Estimates for ideal, clean interfaces

## Ru(10-10) (P63/mmc)/PrMg(110) (Pm-3m) stack
estimated r2SCAN+rVV10 results
work of separation per unit area: 3.76 J/m2